Estimates, from a fitted model

For each compound: ML-estimated fundamental band gap [eV]; ML-estimated formation enthalpy [eV atom⁻¹]; ML-estimated room-temperature thermal conductivity [W/m·K]; ML-estimated bulk modulus [GPa]; ML-estimated Debye temperature [kelvin]
Co2PbI4 = 1.76, -0.35, 0.52, 18, 116
antimony pentabromide (C2/m) = 2.18, -0.48, 0.82, 8, 107
Li4.34Ga0.66TeO6 = 4.73, -2.1, 2.52, 90, 571
Rb3CrB2ClO7 = 2.66, -2.3, 1.70, 28, 251
S0.6Se0.4 = 2.24, 0.00, 1.84, 11, 158
Cs2KTbF6 = 9.17, -3.6, 1.06, 33, 229
Sn0.1Te0.08Pb0.92Se0.9 = 0.14, -0.47, 0.98, 50, 177
Ba2MnAg1.86Se1.6S0.4O2 = 1.27, -1.7, 1.10, 61, 219
Sr1.96Mn0.04CrReO6 = 0.19, -2.6, 3.73, 170, 465
Br0.7F0.3 = 2.31, -0.44, 0.81, 9, 132
Cu2MnGe2Se6 = 1.51, -0.42, 1.25, 46, 214
KTiAs0.92P0.08O5 = 3.22, -2.4, 2.29, 75, 455
Sb2Te2.6S0.4 = 0.37, -0.14, 0.97, 38, 173
NaMg2AlS4 = 4.47, -1.6, 2.74, 49, 362
P2_1/c As2Ag = 0.75, 0.00, 2.52, 64, 214
ZrO0.04Se1.96 = 1.14, -1.5, 5.4, 36, 217
Nb4.5Ta1.5VSb3O25 = 3.17, -2.4, 2.10, 90, 420
I4/mmm HGe2 = 1.38, 0.10, 8.4, 28, 269
TlAs0.39Ga0.61S2 = 2.35, -0.52, 0.51, 25, 168
CuAl0.8In0.2Se2 = 2.15, -0.72, 2.09, 69, 262
GaAs0.08N0.92 = 2.57, -0.65, 38.5, 180, 594
GaIrSbO6 = 1.56, -1.5, 10.6, 220, 496
Sr4Bi6S13 = 1.09, -1.0, 0.86, 44, 217
P6_3/mmc Ti0.93Nb0.07S2 = 0.62, -1.4, 4.21, 47, 327